Calculated results with some random noise added

* wurtzite GaN, Li on Ga's site next to interstitial H: approximate HSE06 binding energy of the pair in charge state +1 1.46 eV
* monoclinic HfO2, Sr on Hf's site next to interstitial H: approximate HSE06 (remark: the host may rearrange around Sr_Hf–H_i(+2); a lower state of Sr_Hf–H_i(+2) may be missing; the host may rearrange around Sr_Hf(+1)) binding energy (positive if they attract) (Sr_Hf(+1) + H_i(+1) → Sr_Hf–H_i(+2)) 0.24 eV